The neutral point defect Va_H in I₁₀H₁₄Cl₄CoRh₄ (space group C2/c, no. 15) (in the hydrogen-rich limit) was studied in ML-r2SCAN+rVV10, where its formation enthalpy equals 0.84 eV. Within ML-r2SCAN, Al₅As₃Te₃(101) (space group Cm, no. 8) is found to have a surface formation energy of 0.58 J m-2. Within ML-r2SCAN and HSE06, strontium magnesium niobate (space group P3̄m1, no. 164) is found to have an ε(0) of 54.3. In6Si2GeF18 (space group Cmce) (at 300 K) was studied in ML-r2SCAN, where its κ_lat without phonon-isotope scattering equals 0.44 W m⁻¹ K⁻¹. a Nb₃Sn/Si (110) Schottky junction, with Sn segregated at the interface was studied in ML-r2SCAN with HSE06 band edges (remark: this method failed a lab check), where its barrier height Φ_Bn equals 0.35 eV. Within ML-HSE06, CuMgP4O12 (space group C2) is found to have an estimated band gap of 4.19 eV. The point defect Ga_Al in Ba₃AlF₉ (space group Pnma, no. 62) was studied in ML-DD-RSH-CAM (remark: further charges may be stable), where its (+1/0) thermodynamic transition level above the valence band edge equals 3.11 eV. Al₂Ga₂Ge₃PdO₁₄ (space group Pnnm, no. 58) was studied in ML-r2SCAN, where its compression modulus equals 177 GPa. Within ML-RPBE, TaPd₅Te₂(001) (space group I4/mmm, no. 139) is found to have a ΔE_H (RPBE) of 0.38 eV. glassy (Nb₂O₅)₀.₂₆₉(HfO₂)₀.₄₁₄(Y₂O₃)₀.₁₁(ZrO₂)₀.₂₀₇ was studied in ML-r2SCAN with HSE06's shift (remark: a learned potential made the glass; this method failed a lab check), where its estimated Tauc optical gap equals 4.39 eV. Within ML-HSE06, Pt₃(AsSe₄)₂ (space group C2/c, no. 15) is found to have an estimated band gap of 1.10 eV. Within ML-r2SCAN, Sr₂PdPt₄Ge₃ (space group P4̄m2, no. 115) is found to have a G of 22.9 GPa. Ac₂FeInO₆(110) (space group C2/m, no. 12) was studied in ML-r2SCAN, where its IP equals 4.25 eV. Within ML-r2SCAN+rVV10, an Ir (111) coating on Sr-terminated SrMoO₃ (001) (cubic perovskite structure) (remark: this method failed a lab check) is found to have a separation work of 1.66 J m-2. Rb₃TaTeSe₃ (space group I4̄2d, no. 122) was studied in ML-r2SCAN+rVV10, where its conduction-band effective mass equals 1.21 m₀. P21/c MoO2(10-1) on Fm-3m CdO(100), fit 2 was studied in ML-r2SCAN+rVV10 with HSE06 band edges (remark: this method failed a lab check), where its barrier height Φ_Bn equals -0.82 eV.